ML-DFT-r2SCAN gives Na₂AgAlP₂ (sodium silver aluminum phosphide) (Ibam) an electronic permittivity by r2SCAN of 7.6.

ML-DFT-r2SCAN gives bismuth tin oxide (Fd3̄m) an electronic permittivity by r2SCAN of 5.4.